Output of a DFT surrogate for materials that may not exist:

ML-r2SCAN with HSE06 band edges run on PdSn4 on GaN(10-10) (remark: this method failed a lab check) finished: n-SBH = 1.06 eV
ML-r2SCAN with HSE06 band edges run on Ge(110)–WNi4 interface (remark: this method failed a lab check) finished: n-SBH = 0.58 eV
ML-r2SCAN with HSE06 band edges run on diamond(100)–TaNi2Ga interface (remark: this method failed a lab check) finished: n-SBH = 4.21 eV
ML-r2SCAN with HSE06 band edges run on CaGe on AlGaN2(0001) (remark: this method failed a lab check) finished: n-SBH = 1.02 eV
ML-r2SCAN with HSE06 band edges run on YCu2 on Si(001), with segregated B (remark: this method failed a lab check) finished: n-SBH = 0.26 eV
ML-r2SCAN with HSE06 band edges run on 6H-SiC(0001)–YRh5 interface (remark: this method failed a lab check) finished: n-SBH = 1.12 eV
ML-r2SCAN with HSE06 band edges run on Si(100)–V2C interface (remark: this method failed a lab check) finished: n-SBH = 0.47 eV
ML-r2SCAN with HSE06 band edges run on In2AsP(110)–ScAs interface (remark: this method failed a lab check) finished: n-SBH = -0.03 eV
ML-r2SCAN with HSE06 band edges run on Mo2N on GaAs(110) (remark: this method failed a lab check) finished: n-SBH = 0.58 eV
ML-r2SCAN with HSE06 band edges run on BaSi6 on AlGaN2(0001) (remark: this method failed a lab check) finished: n-SBH = 0.49 eV
ML-r2SCAN with HSE06 band edges run on AuAl2 on β-Ga2O3(010) (remark: this method failed a lab check) finished: n-SBH = 0.15 eV
ML-r2SCAN with HSE06 band edges run on RhO2 on O-terminated diamond(001) (remark: this method failed a lab check) finished: n-SBH = 3.05 eV
ML-r2SCAN with HSE06 band edges run on AlN(000-1)–V3Pt interface (remark: this method failed a lab check) finished: n-SBH = 2.28 eV
ML-r2SCAN with HSE06 band edges run on Ru2Si on Ge(001) (remark: this method failed a lab check) finished: n-SBH = 0.62 eV
ML-r2SCAN with HSE06 band edges run on 6H-SiC(0001)–TiH2 interface (remark: this method failed a lab check) finished: n-SBH = 0.36 eV
ML-r2SCAN with HSE06 band edges run on Cd2SeTe(110)–HfSi2 interface (remark: this method failed a lab check) finished: n-SBH = -0.16 eV
ML-r2SCAN with HSE06 band edges run on ScCu on 4H-SiC(0001) (remark: this method failed a lab check) finished: n-SBH = 1.30 eV
ML-r2SCAN with HSE06 band edges run on 6H-SiC(0001)–BaSi6 interface (remark: this method failed a lab check) finished: n-SBH = 0.64 eV
ML-r2SCAN with HSE06 band edges run on diamond(100)–Ag3Sn interface (remark: this method failed a lab check) finished: n-SBH = 4.40 eV
ML-r2SCAN with HSE06 band edges run on GaN(000-1)–NbNi3 interface (remark: this method failed a lab check) finished: n-SBH = 1.03 eV
ML-r2SCAN with HSE06 band edges run on CdTe(110)–Hf2Au interface (remark: this method failed a lab check) finished: n-SBH = -0.06 eV
ML-r2SCAN with HSE06 band edges run on H-terminated diamond(100)–Hf3Ge2 interface (remark: this method failed a lab check) finished: n-SBH = 4.91 eV
ML-r2SCAN with HSE06 band edges run on AlSb(001)–TiB interface (remark: this method failed a lab check) finished: n-SBH = 0.97 eV
ML-r2SCAN with HSE06 band edges run on α-Ga2O3(0001)–Hf5Ge3 interface (remark: this method failed a lab check) finished: n-SBH = 0.05 eV